Values estimated by a neural network (not first-principles results)

Compound	Space group	Functional	Result
trigonal As2CrCuS6	P-31c	ML-r2SCAN	clamped-ion permittivity ε∞ computed with the r2SCAN functional 9.6
monolayer BiOI on Ir(100)	-	ML-r2SCAN+rVV10	unrelaxed W_sep 0.97 J/m2